ML estimates for materials that may not exist.

[ML-DFT (r2SCAN)] LaRu2B2 (I4/mmm, no. 139): plasma frequency = 3.74 eV
[ML-DFT (r2SCAN)] Th2Co2Si (C2/c): plasma frequency = 2.42 eV
[ML-DFT (r2SCAN)] Sc2Ge5Bi2As (Cmmm, no. 65): plasma frequency = 4.72 eV
[ML-DFT (r2SCAN)] Hf4GeC2P (P-6m2, no. 187): plasma frequency = 4.06 eV
[ML-DFT (r2SCAN)] Sr2GaGe3 (Cm, no. 8): plasma frequency = 3.48 eV
[ML-r2SCAN, from the Fermi surface] SrGa2H2 (P-3m1): average unscreened plasma frequency = 1.30 eV
[ML-DFT (r2SCAN)] La3Be2Ga6Pt7Rh3 (P4/nmm, no. 129): plasma frequency = 3.44 eV
[ML-DFT (r2SCAN)] ScIr2Pa2 (I4/mmm, no. 139): plasma frequency = 3.36 eV
[ML-DFT (r2SCAN)] La2Cu3Ag (Fmmm, no. 69): plasma frequency = 4.23 eV
[ML-DFT (r2SCAN)] IrZnSn4 (C2/m, no. 12): plasma frequency = 4.42 eV
[ML-DFT (r2SCAN)] Be5Al3B4 (P-43m, no. 215): r2SCAN plasma frequency = 5.28 eV
[ML-DFT (r2SCAN)] La2PdBa (Cmcm, no. 63): plasma frequency = 2.31 eV